Machine-learning estimates, not calculations

Pm-3m NiAl(110) on R3m MoS2(0001) | estimated r2SCAN+rVV10 (remark: this method failed a lab check: work of separation) | work of separation 0.53 J/m²
Ce(111) on top of Sr2TiO4(001) | estimated r2SCAN+rVV10 (remark: this method failed a lab check: a work of adhesion's change between two substrates) | work of separation 1.69 J/m²
CuPd(110) on top of Sr-terminated SrHfO3(010) | estimated r2SCAN+rVV10 (remark: this method failed a lab check: a work of adhesion's change between two substrates) | work of separation 1.14 J/m²
P63/m Nb3Se4(10-10) on P42/nmc HfO2(100) | estimated r2SCAN+rVV10 (remark: this method failed a lab check: work of separation) | work of separation 1.61 J/m²
Fm-3m Pd(111) on Fd-3m LaNi2(111) | estimated r2SCAN+rVV10 | work of separation 3.67 J/m²
Fm-3m Rh2P(100) on Fd-3m MgCu2(100) | estimated r2SCAN+rVV10 | work of separation 3.45 J/m²
I4/mcm CuAl2(101) on I-42d CuBSe2(110) | estimated r2SCAN+rVV10 (remark: this method failed a lab check: work of separation) | work of separation 1.13 J/m²
P-31c Ti6O(10-10) on Pm-3m TmTl(111) | estimated r2SCAN+rVV10 | work of separation 3.03 J/m²
V(110) on top of MoN(10−10) | estimated r2SCAN+rVV10 (remark: this method has passed no lab check, and failed one on pairs that react) | work of separation 5.14 J/m²
Rh(001) on top of TiSi(001) | estimated r2SCAN+rVV10 (remark: this method has passed no lab check, and failed one on pairs that react) | work of separation 4.81 J/m²
Cmcm NiB(111) on I-4 ZnAl2Te4(100) | estimated r2SCAN+rVV10 (remark: this method failed a lab check: work of separation) | work of separation 0.29 J/m²
Pnnm Pd2B(010) on P41212 TeO2(101) | estimated r2SCAN+rVV10 (remark: this method failed a lab check: work of separation) | work of separation 1.39 J/m²
Fd-3m LuIr2(100) on Pm-3m FeNi3(100) | estimated r2SCAN+rVV10 | work of separation 4.07 J/m²
Nb(110) on CeO2(111) (fluorite structure) | estimated r2SCAN+rVV10 (remark: this method failed a lab check: a work of adhesion's change between two substrates) | work of separation 3 J/m²
I4/mmm La2BiO2(103) on R-3m RbLuSe2(10-14) | estimated r2SCAN+rVV10 (remark: this method failed a lab check: work of separation) | work of separation 1.11 J/m²
Pnma Pt2Ge3(100) on Fm-3m Ni(111) | estimated r2SCAN+rVV10 | work of separation 3.37 J/m²
Pm-3n Nb3Te(110) on Pnma SnSe(100) | estimated r2SCAN+rVV10 (remark: this method failed a lab check: work of separation) | work of separation 2.48 J/m²
Cmcm Zr3AlN(001) on Pm-3m FeRh(110) | estimated r2SCAN+rVV10 | work of separation 3.41 J/m²
P63/mmc Ti(0001) on Fm-3m NdSe(100) | estimated r2SCAN+rVV10 | work of separation 2.11 J/m²
Pm-3m PrCd(110) on P-43m Cu3VS4(110) | estimated r2SCAN+rVV10 (remark: this method failed a lab check: work of separation) | work of separation 1.88 J/m²
P4/mmm MnPt(001) on Fm-3m PbSe(100) | estimated r2SCAN+rVV10 (remark: this method failed a lab check: work of separation) | work of separation 1.84 J/m²
Cmc21 Zn2PN3(100) on P-43m Cu3NbS4(110) | estimated r2SCAN+rVV10 | work of separation 0.8 J/m²
Fd-3m SrPd2(111) on P63/mmc Ti2GaC(0001) | estimated r2SCAN+rVV10 | work of separation 2.73 J/m²
Pm-3m ScPt3(100) on C2/m CuAl(001) | estimated r2SCAN+rVV10 | work of separation 5.05 J/m²
Fm-3m ZrC(100) on C2/c BiO2(11-1) | estimated r2SCAN+rVV10 (remark: this method failed a lab check: work of separation) | work of separation 3.15 J/m²
Im-3m Na(110) on R-3m NaYS2(10-11) | estimated r2SCAN+rVV10 (remark: this method failed a lab check: work of separation) | work of separation 0.51 J/m²
Fd-3m C(111) on R-3 SbI3(0001) | estimated r2SCAN+rVV10 | work of separation 0.53 J/m²
Pnma SrZnO2(101) on I4/mmm Ca2ZnN2(110) | estimated r2SCAN+rVV10 | work of separation 0.95 J/m²
Pm-3m Cu3Au(100) on P63/mcm Zr5Al3C(10-10) | estimated r2SCAN+rVV10 | work of separation 3.61 J/m²
P42/mnm IrO2(110) on P3121 BeF2(01-11) | estimated r2SCAN+rVV10 (remark: this method failed a lab check: work of separation) | work of separation 1.3 J/m²
P42/mnm CrO2(110) on I4/mmm Ba2HfS4(110) | estimated r2SCAN+rVV10 (remark: this method failed a lab check: work of separation) | work of separation 1.32 J/m²
F-43m ZnS(110) on Pa-3 SrN2O6(110) | estimated r2SCAN+rVV10 | work of separation 0.34 J/m²